# Surrogate-model predictions for materials that may not exist

a-Nd0.6Ta0.4O1.16N0.5/4H-SiC gate stack by ML-r2SCAN with hybrid band edges (remark: a learned potential made the glass; this method failed a lab check; 4f levels left out) => conduction-edge offset (insulator minus the semiconductor) -0.10 eV
a-Be0.9Si0.1O1.13Y0.28/GaN gate stack by ML-r2SCAN with hybrid band edges (remark: a learned potential made the glass; this method failed a lab check) => conduction-edge offset (insulator minus the semiconductor) 2.33 eV
a-AlN/1L-WS2 gate stack by ML-r2SCAN with hybrid band edges (remark: a learned potential made the glass; this method failed a lab check) => conduction-edge offset (insulator minus the semiconductor) 1.16 eV
a-N0.7Lu0.3O2.2/SiGe gate stack by ML-r2SCAN with hybrid band edges (remark: a learned potential made the glass; this method failed a lab check) => conduction-edge offset (insulator minus the semiconductor) 2.00 eV
amorphous Al0.7Sc0.3O1.29N0.14 on InP by ML-r2SCAN with hybrid band edges (remark: a learned potential made the glass; this method failed a lab check) => conduction-edge offset (insulator minus the semiconductor) 2.79 eV
a-Hf0.8Sm0.2O1.9/GaN gate stack by ML-r2SCAN with hybrid band edges (remark: a learned potential made the glass; this method failed a lab check; 4f levels left out) => conduction-edge offset (insulator minus the semiconductor) 1.81 eV
a-Sc0.6Ba0.4O1.3/Si3Ge gate stack by ML-r2SCAN with hybrid band edges (remark: a learned potential made the glass; this method failed a lab check) => conduction-edge offset (insulator minus the semiconductor) 1.78 eV
amorphous Zr0.9Si0.1O2 on Si by ML-r2SCAN with hybrid band edges (remark: a learned potential made the glass; this method failed a lab check) => conduction-edge offset (insulator minus the semiconductor) 1.19 eV
a-Ga2Zr2O7/1L-MoTe2 gate stack by ML-r2SCAN with hybrid band edges (remark: a learned potential made the glass; this method failed a lab check) => conduction-edge offset (insulator minus the semiconductor) 0.98 eV
a-Si0.7Ta0.3O2.15/1L-MoS2 gate stack by ML-r2SCAN with hybrid band edges (remark: a learned potential made the glass; this method failed a lab check) => conduction-edge offset (insulator minus the semiconductor) 1.85 eV
amorphous Lu1O0.33N0.78 on 4H-SiC by ML-r2SCAN with hybrid band edges (remark: a learned potential made the glass; this method failed a lab check) => conduction-edge offset (insulator minus the semiconductor) -0.61 eV
a-Zr0.8Ag0.2O1.8/GaN gate stack by ML-r2SCAN with hybrid band edges (remark: a learned potential made the glass; this method failed a lab check) => conduction-edge offset (insulator minus the semiconductor) 1.10 eV
a-Ho0.5Sr0.5O1.07N0.12/GaP gate stack by ML-r2SCAN with hybrid band edges (remark: a learned potential made the glass; this method failed a lab check; 4f levels left out) => conduction-edge offset (insulator minus the semiconductor) 0.75 eV
a-Ti0.9Er0.1O1.95/1L-WS2 gate stack by ML-r2SCAN with hybrid band edges (remark: a learned potential made the glass; this method failed a lab check; 4f levels left out) => conduction-edge offset (insulator minus the semiconductor) 0.17 eV
a-Tb2O3/1L-MoSe2 gate stack by ML-r2SCAN with hybrid band edges (remark: a learned potential made the glass; this method failed a lab check; 4f levels left out) => conduction-edge offset (insulator minus the semiconductor) 2.83 eV
a-B0.7Mg0.3O1.16N0.13/Si gate stack by ML-r2SCAN with hybrid band edges (remark: a learned potential made the glass; this method failed a lab check) => conduction-edge offset (insulator minus the semiconductor) 2.73 eV